Estimates, from a fitted model

For each compound: ML-estimated energy gap [eV]; ML-estimated melting point [K]
BaRh<sub>2</sub>Se<sub>4</sub> (P2<sub>1</sub>/m, monoclinic), 0.85 1400
Si<sub>0.92</sub>Sn<sub>0.08</sub>O<sub>2</sub>, 6.93 1500
Li<sub>2</sub>Tm<sub>2</sub>Ti<sub>3</sub>O<sub>10</sub>, 3.55 1800
CuSb(AsSe3)2, 1.04 690
Ba<sub>2</sub>GaFe<sub>3</sub>BiSe<sub>8</sub>, 0.81 1300
R-3 Mn0.1Fe0.9PSe3, 1.34 1000
ZnIn2O4, 3.07 2100
La<sub>4</sub>CuTe<sub>5</sub>I<sub>3</sub>O<sub>15</sub>, 2.62 1300
SnRb$_2$KSe$_4$, 2.26 960
ZrScAgS4, 1.63 1600
Zn0.8In0.2P0.1S0.9, 2.60 1600
In<sub>3</sub>BiS<sub>6</sub>, 1.57 1200
Br<sub>0.3</sub>I<sub>0.7</sub>Cl, 2.11 310
Ba<sub>2</sub>ZnP<sub>2</sub>, 1.28 1500
CsPb0.2Sn0.8I3, 1.28 760
MgSnS<sub>3</sub>, 2.31 1200
EuLu<sub>2</sub>S<sub>4</sub> (Pnma, orthorhombic), 1.92 1900
Li<sub>3</sub>InP<sub>2</sub>, 1.84 1300
Ni0.995Al0.005S, 0.25 1400
H6C2SeOBr2, 3.25 360
Li<sub>2</sub>NiSn<sub>3</sub>Se<sub>8</sub>, 0.90 910
Rb2Mg(SiSe3)2, 2.88 970
Cd4Hg0.95Mg0.05Te5, 0.90 1200
Si0.85P0.15, 1.08 1400
K<sub>4</sub>NbPbCl<sub>11</sub>, 2.90 760
Dy<sub>3</sub>WO<sub>6</sub>Cl<sub>3</sub>, 3.56 1700
Al<sub>0.87</sub>Ni<sub>0.13</sub>N, 4.00 2200
SnMo<sub>2</sub>S<sub>6</sub>, 1.29 1300
SBr4, 2.40 310
MoSe<sub>0.97</sub>Te<sub>1.03</sub>, 1.15 1400
Nd<sub>6</sub>Ba<sub>0.5</sub>Mg<sub>0.5</sub>Si<sub>2</sub>Se<sub>14</sub>, 2.03 1500
YbSe<sub>4</sub>P, 1.51 1100